Predictions of a model fitted to DFT for known or invented materials (not simulated directly).

compound, space group, case, theory, work function [eV]
hexagonal V₅Si₃N(0001), P6₃/mcm, -, ML-r²SCAN, 3.73
hexagonal HfZrCSe(101̄1), P6̄m2, -, ML-r²SCAN, 3.33
rhombohedral Lu₃Ge₂(0001), R3̄, -, ML-GGA-PBEsol, 3.11
monoclinic Ca₁₂VIrPdRh(001), C2/m, -, ML-r²SCAN, 2.76
orthorhombic Pd₆Au₅S(101), Immm, -, ML-r2SCAN+rVV10, 5.20
tetragonal V₅Cr₄Co(113), P4/mmm, -, ML-r²SCAN, 3.98
cubic RhPtIn₂(211), Fm3̄m, -, ML-r2SCAN+rVV10, 4.57
monoclinic Zr₁₉Si₂₀(112̄), P2/c, -, ML-GGA-PBEsol, 4.11
cubic ScHf₆Al₈(110), Fm3̄m, -, ML-r²SCAN, 4.01
YFe4Si, Cmmm, (110) surface, ML-GGA-PBEsol, 3.51
orthorhombic NaCaIn₂(001), Cmcm, -, ML-r²SCAN, 3.34
hexagonal Hf₆GaTi(112̄2), P6̄m2, -, ML-r²SCAN, 3.74